Estimated by a model fitted to DFT

Q: What does surrogate r2SCAN+rVV10 give for γ′-Cu<sub>3</sub>Al (100) deposited on cubic SrTl (111)?
A: The ideal work of separation is 1.79 J/m2.

Task: estimate the surrogate r2SCAN+rVV10 result for Pm-3m RuAl(110) on Pm-3n V3Sb(110).
Answer: ideal work of separation 4.79 J/m2

Task: estimate the surrogate r2SCAN+rVV10 result for I4/mmm Bi2O2Se(101) on Pnma GeS(100).
Answer: ideal work of separation 0.38 J/m2

Q: What does surrogate r2SCAN+rVV10 give for hexagonal TaS<sub>2</sub> (0001) deposited on cubic MgAg (100)?
A: The ideal work of separation is 2.06 J/m2.

Q: What does surrogate r2SCAN+rVV10 give for I4/mcm CuAl2(211) on P63/mmc C(0001)?
A: The ideal work of separation is 0.31 J/m2.

Q: What does surrogate r2SCAN+rVV10 give for the Sn-terminated 211 MAX-type Zr<sub>2</sub>SnC (0001)/Co (0001) interface (remark: this method has passed no lab check, and failed one on pairs that react)?
A: The ideal work of separation is 3.31 J/m2.

Task: estimate the surrogate r2SCAN+rVV10 result for tetragonal Nb<sub>5</sub>Si<sub>3</sub> (110) deposited on cubic VH<sub>2</sub> (111).
Answer: ideal work of separation 3.34 J/m2

Task: estimate the surrogate r2SCAN+rVV10 result for cubic TiC (100) deposited on CsCl-type HoHg (111).
Answer: ideal work of separation 2.2 J/m2

Q: What does surrogate r2SCAN+rVV10 give for cubic MgAu (110) deposited on tetragonal Ti<sub>4</sub>O<sub>5</sub> (001)?
A: The ideal work of separation is 1.41 J/m2.

Task: estimate the surrogate r2SCAN+rVV10 result for cubic AuZn (110) deposited on cubic SrHg (110).
Answer: ideal work of separation 1.92 J/m2

Q: What does surrogate r2SCAN+rVV10 give for cubic PbTe (110) deposited on cubic ScAuSn (110)?
A: The ideal work of separation is 1.64 J/m2.

Q: What does surrogate r2SCAN+rVV10 give for hexagonal YB<sub>2</sub> (11-20) deposited on D8m V<sub>5</sub>Si<sub>3</sub> (110)?
A: The ideal work of separation is 3.5 J/m2.

Task: estimate the surrogate r2SCAN+rVV10 result for orthorhombic PdSi (111) deposited on rhombohedral Ti<sub>5</sub>Al<sub>2</sub>C<sub>3</sub> (0001).
Answer: ideal work of separation 4.42 J/m2

Q: What does surrogate r2SCAN+rVV10 give for cubic NbO (100) deposited on tetragonal InGaP<sub>2</sub> (100) [zincblende (110)] (remark: this method failed a lab check: work of separation)?
A: The ideal work of separation is 2.33 J/m2.

Task: estimate the surrogate r2SCAN+rVV10 result for orthorhombic Pd<sub>3</sub>B (110) deposited on bcc V (110).
Answer: ideal work of separation 4.44 J/m2

Task: estimate the surrogate r2SCAN+rVV10 result for P63/mmc Os(10-10) on I4/mmm KAgO(110) (remark: this method failed a lab check: work of separation).
Answer: ideal work of separation 0.9 J/m2

Task: estimate the surrogate r2SCAN+rVV10 result for tetragonal TiH<sub>2</sub> (112) deposited on cubic CaF<sub>2</sub> (110) (remark: this method failed a lab check: work of separation).
Answer: ideal work of separation 0.92 J/m2

Q: What does surrogate r2SCAN+rVV10 give for P6422 TaSi2(0001) on Fm-3m Ca(100)?
A: The ideal work of separation is 2.04 J/m2.

Q: What does surrogate r2SCAN+rVV10 give for I4/mmm TiAl3(001) on Pnma TiB(001)?
A: The ideal work of separation is 3.89 J/m2.

Task: estimate the surrogate r2SCAN+rVV10 result for tetragonal TaAs (103) deposited on rhombohedral YOF (0001) (remark: this method failed a lab check: work of separation).
Answer: ideal work of separation 0.48 J/m2

Q: What does surrogate r2SCAN+rVV10 give for P63/m Si3N4(0001) on C2/c ZrMo2O8(20-1)?
A: The ideal work of separation is 2.84 J/m2.

Q: What does surrogate r2SCAN+rVV10 give for tetragonal Zr<sub>2</sub>Si (101) deposited on hexagonal Pt<sub>2</sub>Ge (10-10)?
A: The ideal work of separation is 4.36 J/m2.

Task: estimate the surrogate r2SCAN+rVV10 result for P-6m2 WC(11-20) on Fd-3m ZnGa2O4(111) (remark: this method failed a lab check: work of separation).
Answer: ideal work of separation 3.29 J/m2

Task: estimate the surrogate r2SCAN+rVV10 result for P6/mmm BaAg5(0001) on P-6m2 GaSe(0001) (remark: this method failed a lab check: work of separation).
Answer: ideal work of separation 0.57 J/m2